Estimates for ideal, clean interfaces

formula	functional	remark	work of separation [J/m²]
P6̄m2 GaSe(0001)/R3̄ ScCl₃(0001)	estimated r²SCAN+rVV10	-	0.23
I4/mcm Mo₂B(101)/P4/mmm CoPt(100)	estimated r²SCAN+rVV10	-	5.82
P6₃/mmc Mo₂GaC(101̄2)/P4₂/mnm GeO₂(110)	estimated r²SCAN+rVV10	this method failed a lab check: work of separation	1.61
Pmmn TaNi₃(010)/Fm3̄m Na₂Te(110)	estimated r²SCAN+rVV10	this method failed a lab check: work of separation	1.4
Fm-3m Cu(100) on P4/nmm LaOBr(001)	estimated r²SCAN+rVV10	this method failed a lab check: work of separation	0.44
I4/mcm Fe2B(001) on P63/mmc Er(0001)	estimated r²SCAN+rVV10	-	4.06
I4/mmm In(101) on Pbcn BiVO4(001)	estimated r²SCAN+rVV10	this method failed a lab check: work of separation	0.62
Fm3̄m La(110)/Cmcm YSi(001)	estimated r²SCAN+rVV10	-	2.07
P4/mmm TiAl(001)/Pm3̄m TmIn₃(100)	estimated r²SCAN+rVV10	-	3.37
Fm3̄m Ir(110)/R3̄m NaYS₂(0001)	estimated r²SCAN+rVV10	this method failed a lab check: work of separation	0.89
P6/mmm HfB₂(0001)/Cmcm CaAg(010)	estimated r²SCAN+rVV10	-	2.61
I4/mcm Zr₂Ni(110)/Fm3̄m Co(100)	estimated r²SCAN+rVV10	-	4.28